A fitted model's guesses for real and hypothetical materials (not simulated directly)

compound, symmetry, system, theory, remark, result
Ge–Ge₀.₁₂₅Si₀.₈₇₅ heterointerface (substrate: Si(001)), -, -, ML-HSE06 + spin-orbit coupling, this method failed a lab check, hole barrier from Ge into Si₀.₈₇₅Ge₀.₁₂₅ 0.9 eV
ScSbS3, Pnma, "S on Sb's site, in the growth that favours it most", ML-r2SCAN+rVV10 with HSE06 band edges, further charges may be stable, defect formation energy with E_F halfway between the VBM and CBM 1.3 eV
Li₃Y₂AlN₄, "R3c, #161", -, ML-r2SCAN, -, E_form -1.3 eV atom⁻¹
Ga₀.₂₅Al₀.₇₅As–ZnSe₀.₅₆₂₅S₀.₄₃₇₅ heterointerface (substrate: GaAs(001)), -, -, ML-HSE06 + spin-orbit coupling, this method failed a lab check, electron barrier from Al₀.₇₅Ga₀.₂₅As into ZnS₀.₄₃₇₅Se₀.₅₆₂₅ -0.2 eV
Cu₂ZnSiSe₂S₂, "C2, #5", -, ML-r2SCAN, -, "κ_L (avg., isotopically pure, 300 K, r2SCAN-BTE) 6 W/m·K"
NdPd₂Pt₃, "P6/mmm, #191", "neutral Pt monovacancy (V_Pt), Pt-rich chemical potentials", ML-r2SCAN, -, formation enthalpy 1.5 eV
Na₂B₆H₆, "Fm3̄m, #225", -, ML-r2SCAN, -, effective mass (holes) 4 m_0
SrPtSn₂, "Cmcm, #63", -, ML-r2SCAN, -, electrical resistivity at 300 K 24 μΩ-cm
"(Mo,Yb)O_x-inserted amorphous SiO₂/HfO₂ (inserted cations: 50% Mo, 50% Yb)", -, -, ML-r2SCAN, a learned potential made the glass; this method failed a lab check; the HfO2 is largely crystalline, ΔV_T -0.12 V
Pnma Ca2Si(011) on P42/mnm TiO2(110), -, -, ML-r2SCAN+rVV10, this method failed a lab check, work per unit area to separate the interface into two free surfaces 1.9 J m-2
RbCuCoO₂, "R3m, #160", -, ML-r2SCAN+U, without LO-TO splitting, highest Γ-point phonon frequency 711 cm-1
NbS₃ (niobium trisulphide), "P2₁/c, #14", N-for-S substitution (N_S), ML-r2SCAN+rVV10 with HSE06 band edges, further charges may be stable, (+1/0) thermodynamic transition level above the valence band edge 0.4 eV
Ba(AsF₆)₂ (barium hexafluoroarsenate), "P1, #1", "Mo-for-As substitution (Mo_As), at the allowed chemical potentials that minimize its formation energy", ML-r2SCAN+rVV10 with HSE06 band edges, further charges may be stable, defect formation energy with E_F halfway between the VBM and CBM 0.5 eV
Sc₄NiTe₃, "Cmmm, #65", -, ML-r2SCAN+rVV10, -, bulk elastic modulus 67 GPa
Ni₃Al electrode on a-SiO₂, -, -, ML-r2SCAN, a learned potential made the glass, ideal work of separation with unrelaxed surfaces 0.7 J m-2
LaNiInRuO6, C2, at 300 K, ML-r2SCAN+U, -, isotopically pure κ_ph 5 W/m·K
TmHfO₃Cl, "C2/m, #12", -, ML-HSE06, 4f levels left out, predicted E_g 6.2 eV
HfNiAgO4, I41/a, -, ML-r2SCAN+U, -, mean linear CTE at 300 K 7 10⁻⁶/K
Ba₃Pt₈In, "R3m, #160", -, ML-r2SCAN, -, bulk elastic modulus 125 GPa
"antimony-nitrogen-oxygen glass (58 at.% Sb, 39 at.% N and 3 at.% O, ρ = 2.909 g/cm³)", -, -, ML-r2SCAN, a learned potential made the glass, static relative permittivity ε_r 24
Ba4NdMn3O12, R-3m, -, ML-r2SCAN+U, -, unscreened plasma frequency 0.7 eV
La₂₇.₅Si₄.₈Ta₄.₈O₆₂.₉ glass, -, -, ML-r2SCAN, a learned potential made the glass, formation energy -3.4 eV atom⁻¹
CaPSe, "Pca2₁, #29", -, ML-r2SCAN and r2SCAN+rVV10, -, electronic dielectric constant 7.4
Pt2B, Pa-3, -, ML-r2SCAN, -, bulk elastic modulus 254 GPa